Surrogate-model predictions

We ran estimated r2SCAN+rVV10 on fcc Pd (100) deposited on tetragonal AgYTe2 (001) (remark: this method failed a lab check: work of separation) and found that its work of separation W_sep is 2.1 J/m2.
When pyrite-type PdAs2 (100) deposited on cubic ZnSe2 (100) is calculated with estimated r2SCAN+rVV10 (remark: this method failed a lab check: work of separation), the work of separation W_sep is 0.6 J/m2.
When hexagonal NbSe2 (0001) deposited on cubic YPd3 (111) is calculated with estimated r2SCAN+rVV10, the work of separation W_sep is 2 J/m2.
When NiAs-type RhTe (10-10) deposited on cubic TiIr3 (100) is calculated with estimated r2SCAN+rVV10, the work of separation W_sep is 3.1 J/m2.
When a V (110) coating on Sr-terminated orthorhombic perovskite-structured SrZrO3 (010) is calculated with estimated r2SCAN+rVV10 (remark: this method failed a lab check: a work of adhesion's change between two substrates), the work of separation W_sep is 1.5 J/m2.
We ran estimated r2SCAN+rVV10 on orthorhombic CaMnO3 (010) deposited on tetragonal Si3Ge (110) [diamond structure (100)] and found that its work of separation W_sep is 2.9 J/m2.
We ran estimated r2SCAN+rVV10 on CsCl-type ThTe (111) deposited on hexagonal Mo2GaC (0001) and found that its work of separation W_sep is 3.2 J/m2.
When hexagonal WN (0001) deposited on orthorhombic Mg2SiO4 (100) is calculated with estimated r2SCAN+rVV10 (remark: this method failed a lab check: work of separation), the work of separation W_sep is 1.6 J/m2.
When cubic Ba3SnO (110) deposited on fcc Co (100) is calculated with estimated r2SCAN+rVV10, the work of separation W_sep is 1 J/m2.
When α-V2C (110) deposited on orthorhombic CaCl2 (110) is calculated with estimated r2SCAN+rVV10 (remark: this method failed a lab check: work of separation), the work of separation W_sep is 0.9 J/m2.
When cubic RuAl (111) deposited on orthorhombic Zr2Se (110) is calculated with estimated r2SCAN+rVV10, the work of separation W_sep is 4.6 J/m2.
We ran estimated r2SCAN+rVV10 on cubic ScS (100) deposited on cubic SrZrO3 (100) (remark: this method failed a lab check: work of separation) and found that its work of separation W_sep is 1 J/m2.